Machine-learning estimates, not calculations

{"formula": "θ-Al2O3", "case": "interstitial H next to an extra, interstitial Li atom", "xc": "ML-HSE06", "complex binding energy with E_F at the conduction band's bottom [eV]": 0.56}
{"formula": "monoclinic HfO2", "case": "P_O substitution paired with a Li atom at an interstitial site", "xc": "ML-HSE06", "binding energy for P_O(+7) + Li_i(+1) → P_O–Li_i(+8) [eV]": -1.01}